Estimates for ideal, clean interfaces

Calculations on P-3m1 Ta2C(01-11) on Fm-3m Pt(100) with surrogate r2SCAN+rVV10 yield an interfacial work of separation of 5.08 J m-2.